| compound | space group | system | method | surface energy γ [J/m²] |
|---|---|---|---|---|
| YZr3N4 | I4/mmm | (105) surface | ML-r2SCAN+rVV10 | 1.97 |